Machine-learning estimates, not calculations

According to ML-predicted HSE06, the (Mn_Hf–Li_i) defect complex in baddeleyite-type HfO2 has an E_bind (Mn_Hf^• + Li_i^• → (Mn_Hf–Li_i)^••, energy released on pairing) of 0.11 eV.
According to ML-predicted HSE06, Co interstitial migration in Cu2O (space group Pn-3m) (cuprite, q=+2) has a migration barrier of 0.56 eV.
According to surrogate HSE06, the (N_O–Cr_i) defect complex in m-ZrO2 has an E_bind (N_O′ + Cr_i′ → (N_O–Cr_i)′′, energy released on pairing) of 0 eV.
According to ML-predicted HSE06, the (Mo_W–Re_W) defect complex in tungstenite (WS2) (space group P6_3/mmc) has an E_bind (Fermi level at the conduction band minimum, energy released on pairing) of -0.15 eV.
According to estimated HSE06, Ga on Si's site next to interstitial Cl in 4H-SiC (space group P63mc) has an E_bind (Fermi level at the valence band maximum, energy released on pairing) of 0.61 eV.
At the surrogate HSE06 level, the (Y_Al–Fe_i) defect complex in corundum (Al2O3) shows an E_bind (Y_Al^× + Fe_i^•• → (Y_Al–Fe_i)^••, energy released on pairing) of 0.32 eV.
According to ML-predicted r²SCAN, Cd interstitial migration in InP (q=+2) has a migration barrier of 0.84 eV.
At the surrogate HSE06 level, interstitial H next to interstitial Li in 2H-MoS2 (space group P63/mmc) shows an E_bind (neutral defects, energy released on pairing) of 1.17 eV.
According to surrogate HSE06, F on O's site next to interstitial Si in α-quartz SiO2 (space group P3221) has an E_bind (F_O^• + Si_i^× → (F_O–Si_i)^•, energy released on pairing) of 3.59 eV.
According to estimated HSE06, the (Ti_Al–Na_i) defect complex in AlN has an E_bind (Fermi level in the middle of the gap, energy released on pairing) of -0.44 eV.
According to ML-HSE06, the (B_C–Hf_C) defect complex in cubic diamond (C) has an E_bind (B_C′ + Hf_C^• + h⁺ → (B_C–Hf_C)^•, energy released on pairing) of 2.48 eV.
At the ML-HSE06 level, the (Na_Hf–Zn_Hf) defect complex in HfZrO4 (space group Pc) (an ordered alloy) shows an E_bind (Na_Hf′ + Zn_Hf′ → (Na_Hf–Zn_Hf)′′, energy released on pairing) of 0.98 eV.
According to ML-predicted HSE06, the (Na_La–Te_O) defect complex in A-type La2O3 (remark: shallow levels aren't counted) has an ε(0/2-) − Ev of 2.34 eV.
At the ML-HSE06 level, the (Te_Si–Cr_i) defect complex in Si (remark: shallow levels aren't counted) shows an ε(2+/+) − Ev of 0.47 eV.
At the ML-r²SCAN level, Li migration by the vacancy mechanism in GaN (space group P63mc) (wurtzite, on Ga's site, paired with a vacancy of Ga, charge -5) shows a migration barrier of 1.95 eV.